# Values estimated by a neural network for known or invented materials (not first-principles results)

* tetragonal Ba₂P₄Zn₃Sn in P-4m2: ML-r2SCAN L* (CIELAB colour) 69.6